Surrogate-model predictions

With ML-r2SCAN+rVV10, we obtain for I4/m Nb5Se4(100) on P63/mcm Mn5Ge3(10-10) an ideal work of separation of 1.1 J/m^2.
With ML-r2SCAN+rVV10, we obtain for P-3m1 NiTe2(0001) on Pnma Ni2Si(001) an ideal work of separation of 1.6 J/m^2.
With ML-r2SCAN+rVV10, we obtain for cubic Ir(111)/cubic TmMg(100) an ideal work of separation of 4.6 J/m^2.
Calculations on P63/mmc PtSb(10-10) on Fm-3m Al(110) with ML-r2SCAN+rVV10 yield an ideal work of separation of 1.9 J/m^2.
With ML-r2SCAN+rVV10, we obtain for orthorhombic BiTi₈O₇(010)/trigonal Ag₂BaS₂(0001) (remark: this method failed a lab check: work of separation) an ideal work of separation of 0.7 J/m^2.
With ML-r2SCAN+rVV10, we obtain for fcc Ag(100)/AlB2-type YSi₂(11-20) an ideal work of separation of 1.6 J/m^2.
Calculations on cubic KMgF₃(110)/rhombohedral BiAlO₃(11-20) with ML-r2SCAN+rVV10 yield an ideal work of separation of 2.1 J/m^2.
Calculations on rock-salt PaAs(100)/cubic Rb₂TeCl₆(110) with ML-r2SCAN+rVV10 (remark: this method failed a lab check: work of separation) yield an ideal work of separation of 1.5 J/m^2.